Machine-learning estimates, not calculations

Within surrogate r2SCAN+rVV10, tetragonal CuAlS2(101) on top of cubic Ge(110) is found to have a work of separation of 0.96 J/m2.
Cmcm Nb2B3(010) on P4/mmm NbRu(111) was studied in surrogate r2SCAN+rVV10, where its work of separation equals 4.53 J/m2.
P21/m MoTe2(001) on R-3m B6As(01-12) was studied in surrogate r2SCAN+rVV10 (remark: this method failed a lab check: work of separation), where its work of separation equals 0.67 J/m2.
Within surrogate r2SCAN+rVV10, cubic NbRh3(100) on top of trigonal Ta2C(0001) is found to have a work of separation of 6.15 J/m2.
Within surrogate r2SCAN+rVV10, hexagonal Nb3S4(11-20) on top of cubic LaTe(100) is found to have a work of separation of 1.18 J/m2.
Pnma Na2S5(110) on Pnma LaScO3(001) was studied in surrogate r2SCAN+rVV10, where its work of separation equals 0.68 J/m2.
Within surrogate r2SCAN+rVV10, orthorhombic NiSi(111) on top of cubic TiRu(111) is found to have a work of separation of 4.75 J/m2.
Within surrogate r2SCAN+rVV10, Pm-3m RuAl(110) on P63/m Ti3Se4(10-10) is found to have a work of separation of 1.89 J/m2.
Within surrogate r2SCAN+rVV10, P63/mmc BN(0001) on P-421m BaTe3(100) is found to have a work of separation of 0.2 J/m2.
Within surrogate r2SCAN+rVV10, orthorhombic YGe3(021) on top of cubic Co(100) is found to have a work of separation of 3.15 J/m2.
hexagonal Ti2GaN(0001) on top of orthorhombic ZrPtGe(001) was studied in surrogate r2SCAN+rVV10, where its work of separation equals 4.65 J/m2.
Within surrogate r2SCAN+rVV10, hexagonal PtSn(10-10) on top of tetragonal CaZnF4(101) (remark: this method failed a lab check: work of separation) is found to have a work of separation of 0.76 J/m2.